Neural-network predictions for real and hypothetical materials (not calculations):

Task: estimate the ML-DFT-r2SCAN result for a-Sc23.5Si17O39.9N19.6 (remark: a learned potential made the glass).
Answer: estimated bandgap energy with band tails included 3.11 eV

Q: What does ML-r²SCAN+D3 give for amorphous gallium-germanium-antimony-selenium (23 at.% Ga, 29 at.% Ge, 17 at.% Sb and 31 at.% Se) (remark: a learned potential made the glass)?
A: The estimated energy gap excluding band tails is 1.38 eV.

Q: What does ML-DFT-r2SCAN give for a-Ge24Y6.4Ta3.4O66.2 (remark: a learned potential made the glass)?
A: The estimated bandgap energy with band tails included is 3.76 eV.

Q: What does ML-DFT-HSE06 give for a-La28.7Si10.6O53.4N7.3 (remark: a learned potential made the glass)?
A: The estimated bandgap energy with band tails included is 4.31 eV.